# Machine-learning estimates for possibly hypothetical materials

ML-r2SCAN+rVV10 run on Al3Sc(111)/HfN(001) interface (remark: this method failed a lab check) finished: work of adhesion (at most twice the metal's surface energy) = 2.19 J/m²
ML-r2SCAN+rVV10 run on Cu3Au(111)/C-ended Ti3AlC(001) interface (remark: this method failed a lab check) finished: work of adhesion (at most twice the metal's surface energy) = 2.78 J/m²
ML-r2SCAN+rVV10 run on Fe(110)/BaWO4(101) interface (remark: this method failed a lab check) finished: work of adhesion (at most twice the metal's surface energy) = 0.70 J/m²
ML-r2SCAN+rVV10 run on W(110)/PdSi(011) interface (remark: this method failed a lab check) finished: work of adhesion (at most twice the metal's surface energy) = 3.88 J/m²